ML estimates:

| crystal | symmetry | theory | predicted bandgap [eV] |
|---|---|---|---|
| Cu6BeSnS8 | F-43m | ML-DFT-HSE06 | 0.0 |